## glassy Sc₀.₈₈Na₀.₁₂O₁.₃₈
ML-r2SCAN+rVV10 results
remark: a learned potential made the glass
energy of formation: -3.62 eV/atom

## amorphous Te66Nb25S9 oxide
ML-r2SCAN+rVV10 results
remark: a learned potential made the glass
energy of formation: -1.63 eV/atom

## glassy Cu₁₀Ge₆₆Ti₂₄
ML-DFT-r2SCAN results
remark: a learned potential made the glass
energy of formation: -0.01 eV/atom

## amorphous Al61Mg27Si12 oxide
ML-r2SCAN+rVV10 results
remark: a learned potential made the glass
energy of formation: -3.12 eV/atom

## glassy Hf₀.₆₉Nb₀.₂₁La₀.₁O₂.₀₅₅
ML-r2SCAN+rVV10 results
remark: a learned potential made the glass
energy of formation: -3.56 eV/atom

## glassy Ga₄Sb₁₆Se₄₂Te₃₈
ML-r2SCAN+rVV10 results
remark: a learned potential made the glass
energy of formation: -0.06 eV/atom

## glassy Nb₀.₇₈Y₀.₂₂O₂.₂₈
ML-r2SCAN+rVV10 results
remark: a learned potential made the glass
energy of formation: -3.07 eV/atom

## glassy SiBOxNy (Si:B = 64:36, O:N = 89:11)
ML-r2SCAN+rVV10 results
remark: a learned potential made the glass
energy of formation: -2.58 eV/atom

## amorphous Mg22As3Se75
ML-r2SCAN+rVV10 results
remark: a learned potential made the glass
energy of formation: -0.42 eV/atom

## glassy As₄₆Si₁₄Te₄₀
ML-r2SCAN+rVV10 results
remark: a learned potential made the glass
energy of formation: 0.08 eV/atom

## amorphous Sn20Te71Se9
ML-r2SCAN+rVV10 results
remark: a learned potential made the glass
energy of formation: 0.00 eV/atom

## glassy Fe₃₇P₁₁Si₅₂ (1.921 g/cm3)
ML-r2SCAN+rVV10 results
remark: a learned potential made the glass
energy of formation: 0.11 eV/atom

## glassy Ge₁₃Se₄₈Te₃₉
ML-r2SCAN+rVV10 results
remark: a learned potential made the glass
energy of formation: -0.01 eV/atom

## amorphous Ta52B25P19Al4 oxide
ML-r2SCAN+rVV10 results
remark: a learned potential made the glass
energy of formation: -2.79 eV/atom

## glassy Si-N (25 at.% N, balance Si, 2.272 g/cm3)
ML-r2SCAN+rVV10 results
remark: a learned potential made the glass
energy of formation: -0.21 eV/atom

## glassy Se₀.₉Ga₀.₁
ML-r2SCAN+rVV10 results
remark: a learned potential made the glass
energy of formation: -0.07 eV/atom

## melt-quenched amorphous Al₄₂Co₄₂P₁₆
ML-DFT-r2SCAN results
remark: a learned potential made the glass
energy of formation: -0.32 eV/atom

## glassy C₅₇N₁₀O₁₃Si₂₀ (2.592 g/cm3)
ML-r2SCAN+rVV10 results
remark: a learned potential made the glass
energy of formation: -0.30 eV/atom

## glassy Hf₀.₄₇Ti₀.₂₆Si₀.₂₃Al₀.₀₄O₁.₉₈
ML-r2SCAN+rVV10 results
remark: a learned potential made the glass
energy of formation: -3.41 eV/atom

## glassy Hf₀.₅₈Si₀.₂₆Ta₀.₁₆O₂.₀₈
ML-r2SCAN+rVV10 results
remark: a learned potential made the glass
energy of formation: -3.38 eV/atom

## amorphous Si85Sr10Ba5 oxynitride with 50% N
ML-r2SCAN+rVV10 results
remark: a learned potential made the glass
energy of formation: -2.02 eV/atom

## glassy Ta₀.₈₆Si₀.₁Nb₀.₀₄O₂.₄₅
ML-r2SCAN+rVV10 results
remark: a learned potential made the glass
energy of formation: -3.01 eV/atom

## glassy Lu₀.₃₉Hf₀.₃₅Al₀.₁₄La₀.₁₂O₁.₆₇₅
ML-r2SCAN+rVV10 results
remark: a learned potential made the glass
energy of formation: -3.69 eV/atom

## glassy Si₀.₄₃In₀.₃₉Ga₀.₁₈O₁.₇₁₅
ML-r2SCAN+rVV10 results
remark: a learned potential made the glass
energy of formation: -2.35 eV/atom